Surrogate-model predictions

Calculations on Bi(i) [+5] in α-Al2O3 with ML-predicted HSE06 yield an energy barrier for diffusion (excluding formation) of 4.63 eV.
With surrogate r2SCAN, we obtain for interstitial Fe atoms in charge state +2 in monoclinic ZrO2 a diffusion barrier of 3.1 eV.
With ML-r2SCAN, we obtain for Au_Si + V_Si complex carrying total charge -2 in SiC (4H) a migration energy of 3.44 eV.